Rough figures, taken from calculations and perturbed at random

formula  symmetry  system  theory  remark  result
monoclinic HfO2  P21/c  extra, interstitial Li atom beside a S atom occupying an O site  approximate HSE06  S_O–Li_i(+7) may not be converged; S_O–Li_i(+5) may not be converged; the host may rearrange around S_O–Li_i(+7); a level of S_O–Li_i may be missing  transition level above valence band (+7/+5) 0.1 eV
wurtzite GaN  -  Fe_Ga-Li_i complex  approximate HSE06  -  binding energy (positive if they attract) (between neutral defects) 1.42 eV